compound, method, remark, W_sep [J m-2]
Ag(001)/delafossite-structured CuAlO2(01−12), ML-r²SCAN+rVV10, this method failed a lab check, 0.91
AgMg(110)/C40-structured VSi2(11−21), ML-r²SCAN+rVV10, this method failed a lab check, 2.02